Estimates from a network trained on simulations for materials that may not exist (not first-principles results)

Compound, Space group, System, Functional, Remark, Result
"P63mc GaN(0001)A on P43212 Cu2S(101), fit 2", -, -, ML-r2SCAN+rVV10 with HSE06 band edges, -, valence-band offset (GaN minus Cu2S) -1.21 eV
AgTlKF6, "C2, #5", -, ML-HSE06, -, estimated band gap 2.87 eV
spinel CdEr2S4, -, "Cd-on-S antisite, in the growth environment that most promotes this defect", ML-r2SCAN with HSE06 band edges, further charges may be stable, ΔH_f (E_F = E_VBM + E_g/2) 0.87 eV
RbTcO3, Pm-3m, -, ML-r²SCAN, -, modulus of rigidity (G) 125 GPa
VRhO4, "Pnc2, #30", "native vanadium interstitial, in the growth environment that most promotes this defect", ML-r2SCAN with HSE06 band edges, further charges may be stable, ΔH_f (E_F = E_VBM + E_g/2) 1.28 eV
Rb2Te3, "I4/mmm, #139", -, ML-HSEsol, -, ε(0) 12.1
amorphous La36Te59S5, -, -, ML-r2SCAN+rVV10, a learned potential made the glass, E 37.3 GPa
Hg2ZrPd2, "Cmmm, #65", -, ML-r²SCAN, -, heat of formation -0.44 eV/atom
Mn2CeSr3O8, "Amm2, #38", -, ML-r2SCAN+U, -, estimated band gap 0.00 eV
amorphous Zn72Ga17Sn11 oxide, -, -, ML-r²SCAN, a learned potential made the glass, static relative permittivity 13.0
Hg3S2Cl2(100) grown on PbTe(100), -, -, ML-r2SCAN+rVV10 with HSE06 band edges, -, valence-band offset (Hg3S2Cl2 minus PbTe) -2.15 eV
Fm-3m NaCl(100) on Cmcm MgTi2O5(110), -, -, ML-r2SCAN+rVV10 with HSE06 band edges, -, valence-band offset (NaCl minus MgTi2O5) -0.28 eV
Ti2Si3Pd14, R3, (11-20) surface, ML-r²SCAN, -, work function φ 4.59 eV
Pa2CBr3(10-1) surface, "C2/m, #12", -, ML-r2SCAN+D4, -, work function φ 3.74 eV
Ca2N contact to monolayer GaSe, -, -, ML-r2SCAN+rVV10 with HSE06 band edges, this method failed a lab check, φ_Bn 0.59 eV
CaFe2Si9B12N2, Pm, "neutral Fe vacancy, Fe-rich", ML-r²SCAN, -, formation energy E_f 2.73 eV